A fitted model's guesses for real and hypothetical materials:

According to an ML model of a learned potential, a-As0.1Sb0.43Te0.47 has a density of 6.0 g/cm³.

At the ML model of a learned potential level, a-Ge0.08Si0.13Se0.79 shows a density of 3.6 g/cm³.

According to an ML model of a learned potential, a-Si0.5La0.32Ta0.18O1.93 has a density of 4.7 g/cm³.

According to an ML model of a learned potential, amorphous Ti64S36 oxide has a density of 3.6 g/cm³.

At the ML model of a learned potential level, a-Sn0.08Te0.16Se0.76 shows a density of 4.5 g/cm³.

At the ML model of a learned potential level, amorphous gallium tantalum oxide (Ta/(Ga+Ta) = 0.19) shows a density of 5.0 g/cm³.

According to an ML model of a learned potential, a-Ge0.34Si0.15Sb0.18Se0.33 has a density of 4.5 g/cm³.

According to an ML model of a learned potential, amorphous La57Si43 oxynitride with 35% N has a density of 5.1 g/cm³.

According to an ML model of a learned potential, amorphous Si11S68Te21 has a density of 2.9 g/cm³.

According to an ML model of a learned potential, amorphous Si56Y38Ti6 oxynitride with 37% N has a density of 3.8 g/cm³.

According to an ML model of a learned potential, a-SiYAlOxNy (Si:Y:Al = 47:30:23, O:N = 78:22) has a density of 3.6 g/cm³.

At the ML model of a learned potential level, a-Si0.46La0.25Sc0.21Ta0.08O1.81 shows a density of 4.2 g/cm³.